Estimated by a model fitted to DFT

Compound & Space group & Case & Functional & Remark & Result \\
\hline
tetragonal stannous oxide & - & Si_Sn–K_Sn & ML-estimated DFT-HSE06 & - & binding energy (positive if they attract) (K_Sn(-1) + Si_Sn(0) → K_Sn–Si_Sn(-1)) 0.32 eV \\
4H-silicon carbide & - & interstitial N (N_i) diffusion, q=+2 & ML-DFT-r2SCAN & - & migration barrier 2.24 eV \\
β-gallia & C2/m & Li_i–Mo_Ga & estimated DFT-HSE06 & - & binding energy (positive if they attract) (Mo_Ga(0) + Li_i(+1) → Mo_Ga–Li_i(+1)) 0.08 eV \\
cubic diamond (carbon) & - & Sr_C–Cu_C & ML-predicted DFT-HSE06 & shallow levels aren't counted & transition level above valence band (+2/+1) 0.3 eV \\
monoclinic hafnium dioxide & - & O_i–Ba_Hf & ML-predicted DFT-HSE06 & - & binding energy (positive if they attract) (Fermi level at the conduction band's bottom) 0.04 eV \\
α-quartz germanium oxide & - & diffusion of O-site C via O vacancies, q=-2 & ML-predicted DFT-r2SCAN & - & migration barrier 3.43 eV \\
rutile titania & P42/mnm & Co_i–Al_Ti & ML-DFT-HSE06 & - & binding energy (positive if they attract) (Al_Ti(-1) + Co_i(+1) → Al_Ti–Co_i(0)) 0.24 eV \\
2H-aluminum nitride & - & Li_i–Fe_Al & ML-estimated DFT-HSE06 & - & binding energy (positive if they attract) (Fe_Al(-1) + Li_i(+1) → Fe_Al–Li_i(0)) 1.08 eV \\
diamond cubic silicon & - & Cr_i–S_Si & surrogate DFT-HSE06 & shallow levels aren't counted & transition level above valence band (+2/+1) 0.1 eV \\
alpha-aluminium oxide & - & Si_Al–Fe_Al & surrogate DFT-HSE06 & - & binding energy (positive if they attract) (Fe_Al(+1) + Si_Al(+1) → Fe_Al–Si_Al(+2)) -0.32 eV \\
cuprite dicopper oxide & - & interstitial Si (Si_i) diffusion, q=+2 & ML-predicted DFT-r2SCAN & - & migration barrier 0.81 eV \\
cubic boron arsenide & F-43m & V_B–Li_B & ML-DFT-HSE06 & - & binding energy (positive if they attract) (Li_B(-1) + v_B(-1) → Li_B–v_B(-2)) 0.9 eV \\
zincite (zinc(II) oxide) & - & P_O–C_O & ML-estimated DFT-HSE06 & - & binding energy (positive if they attract) (C_O(+3) + P_O(+1) → C_O–P_O(+4)) 2.24 eV \\
MgO & Fm-3m & Y migration by the interstitial mechanism, rock-salt, charge +3 & surrogate DFT-r2SCAN & - & migration barrier 3.06 eV \\
baddeleyite (zirconium oxide) & - & F_i–W_Zr & estimated DFT-HSE06 & - & binding energy (positive if they attract) (W_Zr(+2) + F_i(-1) → W_Zr–F_i(+1)) 0.63 eV \\
2H-MoS2 & P63/mmc & Ni on Mo's site next to Se on S's site & surrogate DFT-HSE06 & - & binding energy (positive if they attract) (Ni_Mo(0) + Se_S(0) → Ni_Mo–Se_S(0)) 0.07 eV \\